Machine-learning estimates, not calculations

[ML-estimated r2SCAN+rVV10] P21/m MoTe2(001) on Pm-3m ScPt(110): interfacial work of separation = 1.3 J m⁻²
[ML-estimated r2SCAN+rVV10] cubic PbS (100)/trigonal TiS2 (0001): interfacial work of separation = 0.5 J m⁻²